Machine-learning estimates for known or invented materials (not first-principles results)

With ML-r2SCAN, we obtain for a neutral missing Ni atom in Ni3Co3Te8 (R-3m) (Ni-rich limit) a change in total magnetization of 0.01 μB.
With ML-r2SCAN+rVV10, we obtain for a neutral Li vacancy in Sr8LiCaZnBi6 (P63/mmc) (Li-rich) a change in total magnetization of 0.04 μB.
With ML-r2SCAN, we obtain for a neutral missing Pt atom in Pt2Zn3 (P-3m1) (Pt-rich limit) a change in total magnetization of 0.00 μB.
Calculations on a neutral O vacancy in Ba2Cu3O5 (Cmmm) (O-rich) with ML-r2SCAN yield a change in total magnetization of 0.01 μB.
Calculations on a neutral missing F atom in NbAsF10 (P-1) (F-rich limit) with ML-r2SCAN+rVV10 yield a change in total magnetization of 0.98 μB.
With ML-r2SCAN, we obtain for a neutral missing Zr atom in Zr2MnPd (P4/mmm) (Zr-rich limit) a change in total magnetization of 1.42 μB.
With ML-r2SCAN, we obtain for a neutral Sc vacancy in ScPd2Al (Fm-3m) (Sc-rich) a change in total magnetization of 0.00 μB.
With ML-r2SCAN, we obtain for a neutral Pd vacancy in Ca12Ni4PdAu (R-3) (Pd-rich) a change in total magnetization of 0.00 μB.
Calculations on a neutral missing O atom in orthorhombic barium indium oxide (O-rich limit) with ML-r2SCAN yield a change in total magnetization of 0.00 μB.
Calculations on a neutral missing Zr atom in Zr2Cu2Sn (P42/mnm) (Zr-rich limit) with ML-r2SCAN yield a change in total magnetization of -0.01 μB.
Calculations on a neutral missing Pd atom in Pd7S4 (P21212) (Pd-rich limit) with ML-r2SCAN yield a change in total magnetization of 0.00 μB.
Calculations on a neutral Se vacancy in Ag2RuGeSe4 (I-42m) (Se-rich) with ML-r2SCAN yield a change in total magnetization of 0.00 μB.
Calculations on a neutral missing Pt atom in Sc6PtSe2 (P-62m) (Pt-rich limit) with ML-r2SCAN yield a change in total magnetization of 0.02 μB.
With ML-r2SCAN, we obtain for a neutral missing Na atom in Na2GeS3 (P21/c) (Na-rich limit) a change in total magnetization of 0.92 μB.
With ML-r2SCAN, we obtain for a neutral Ga vacancy in CaYMgGa (F-43m) (Ga-rich) a change in total magnetization of 0.00 μB.
With ML-r2SCAN, we obtain for a neutral Fe vacancy in Fe20Al3Zr6 (Fm-3m) (Fe-rich) a change in total magnetization of -2.31 μB.